Learned estimates of DFT results for known or invented materials (not first-principles results)

* dirubidium oxide [#14]: ML-r2SCAN and r2SCAN+rVV10 sub-bandgap reflectance 0.080
* Ca4CuGa3 [Amm2]: ML-r2SCAN+rVV10 Young's modulus 52 GPa
* La2 Pd2 S7 [#227]: ML-r2SCAN band center of the strongest IR absorption 254 cm⁻¹
* Al2 O6 Te1 [#58], for T = 300 K: ML-r2SCAN lattice thermal conductivity along the c axis 29.3 W/(m·K)